Estimates, from a fitted model

# ML-estimated band gap [eV]; ML-estimated thermal conductivity λ [W m⁻¹ K⁻¹]; ML-estimated modulus of compression [GPa]; ML-estimated Debye characteristic temperature [kelvin]
MgMnAs$_{0.02}$P$_{1.98}$O$_{7}$ 5.9 2.69 85 562
Gd3SiTe6Cl 1.2 0.68 42.1 186
Sr2Al2O5 6.0 3.03 125 499
NaSrAs$_{3}$O$_{9}$ 4.8 1.95 62 371
CsCeO2 3.0 1.69 63 262
SbAu$_{4}$S$_{4}$ 1.8 0.56 29.7 122
Sr$_{0.7}$Ca$_{0.3}$TiO$_{3}$ (#62) 3.3 3.18 172 568
K$_{2}$HgGeTe$_{4}$ 1.1 0.55 17.9 135